Machine-learning estimates for materials that may not exist (not calculations):

## Cs5BiMo4O16 in C2/c, S on O's site
ML-r2SCAN with HSE06 band edges results
remark: further charges may be stable
(0/1-) CTL above the VBM: 4.24 eV

## N5Si3Y in P2_12_12_1, No. 19
ML-r²SCAN results
shear modulus of elasticity: 103 GPa

## iron silicide FeSi4 in I4/mmm, No. 139
ML-r²SCAN results
shear modulus of elasticity: 107 GPa

## Nb7Ge3 in P63mc, (10-12) surface
ML-BEEF-vdW, on RPBE's structures results
BEEF-vdW adsorption energy of CO: -2.53 eV

## zinc nickel oxide ZnNiO3 in P6_3/mmc, No. 194, (10-10) face, from the bulk band edges
ML-HSE results
VBM depth below vacuum: 7.40 eV

## Fm-3m Al(110) on Fm-3m SrTe(100)
ML-r2SCAN+rVV10 with HSE06 band edges results
remark: this method failed a lab check
n-SBH: 0.77 eV

## melt-quenched amorphous B21Fe63Nb16
ML-r²SCAN results
remark: a learned potential made the glass
gravimetric density: 7.58 g/cm³

## AlAs0.6875P0.3125/GaAs0.75Sb0.25 heterojunction, strained to GaAs (001)
ML-HSE06 with spin–orbit coupling results
remark: this method failed a lab check
valence band discontinuity ΔEv (positive if higher in AlAs0.6875P0.3125): -1.10 eV